cerium(IV) bromide (CeBr₄) (space group C2/m) by ML-HSE06 -> predicted energy band gap 2.12 eV
W₆OBr₃Cl₇ (space group Pmm2) by ML-HSE06 -> predicted energy band gap 2.92 eV
ZrH₂Se (space group R3m) by ML-HSE06 -> predicted energy band gap 0.80 eV
Sr2TcO4 (space group I4/mmm) by ML-HSE06 -> predicted energy band gap 2.80 eV
Ba₂(TaO)₃(AsF₆)F₁₂ (space group R32) by ML-GW (G0W0 from r2SCAN) -> predicted energy band gap 9.60 eV
Ag7Bi14P7SeO44 (space group Pna21) by ML-HSE06 -> predicted energy band gap 3.27 eV
Cs₂Fe₂VO₅(PO₄) (space group C2/m) by ML-HSE06 -> predicted energy band gap 3.71 eV
RbLi₃Rh₁₂S₅O₁₅ (space group R-3) by ML-GW (G0W0 from HSE06) -> predicted energy band gap 2.03 eV
Mn₃Fe₂W(AsO₄)₆ (space group P1) by ML-HSE06 -> predicted energy band gap 1.63 eV
FrRb3Y6Sc2Ag8S18 (space group P-1) by ML-HSE06 -> predicted energy band gap 2.67 eV
Ni₂(AsO₄)₃ (space group R-3) by ML-HSE06 -> predicted energy band gap 1.16 eV
Nb7Fe4Co7Mo3O42 (space group I41md) by ML-HSE06 -> predicted energy band gap 2.23 eV
IrOsZnTeGa2 (space group Pca21) by ML-HSE06 -> predicted energy band gap 0.00 eV
TiPSe₄ (space group I4₁/acd) by ML-HSE06 -> predicted energy band gap 1.52 eV
Hf2TiZnN (space group P4/mmm) by ML-HSE06 -> predicted energy band gap 0.00 eV
BaScTe₂ (barium scandium telluride) (space group R-3m) by ML-HSE06 -> predicted energy band gap 0.00 eV
KRb₂CaH₅ (potassium rubidium calcium hydride) (space group Immm) by ML-G0W0 with spin-orbit coupling -> predicted energy band gap 5.39 eV
KBrF2 (space group P63/mmc) by ML-GW (G0W0 from r2SCAN) -> predicted energy band gap 6.36 eV
CsK₄YNp₂Bi₂S₁₀ (space group P2₁) by ML-HSE06 -> predicted energy band gap 1.74 eV
Cs₂CeGdS₄ (cesium cerium gadolinium sulfide) (space group P2₁/m) by ML-HSE06 -> predicted energy band gap 2.61 eV
MgK₂Se₂I₂ (space group R-3m) by ML-HSE06 -> predicted energy band gap 2.61 eV
Mn₂FeI₆ (manganese iron iodide) (space group P-31m) by ML-HSE06 -> predicted energy band gap 2.91 eV
(NO2)MoOF5 (space group Cm) by ML-HSE06 -> predicted energy band gap 5.10 eV
Al3MnGa4 (space group P4/mmm) by ML-HSE06 -> predicted energy band gap 0.00 eV
ZrCrAg₂BiSe₂S₄ (space group P-1) by ML-GW (G0W0 from r2SCAN) -> predicted energy band gap 1.42 eV
Ba₄Mn₂PtO₁₀ (barium manganese platinum oxide) (space group Cmce) by ML-HSE06 -> predicted energy band gap 3.29 eV
As₄Te₃Se₃ (space group R3m) by ML-HSE06+D3 -> predicted energy band gap 0.64 eV
intermetallic Nb₂RhAl₃ (space group P6₃/mmc) by ML-HSE06 -> predicted energy band gap 0.00 eV
intermetallic Cs₂CaMgBi₂ (space group P-4m2) by ML-HSE06 -> predicted energy band gap 1.22 eV
Mn₂InF₈ (manganese indium fluoride) (space group C2/m) by ML-HSE06 -> predicted energy band gap 0.12 eV
RbSn₄S₈ (rubidium tin sulfide) (space group Pm) by ML-HSE06 -> predicted energy band gap 1.02 eV
Cs₂CaMnO₆ (cesium calcium manganese oxide) (space group P3m1) by ML-HSE06 -> predicted energy band gap 1.16 eV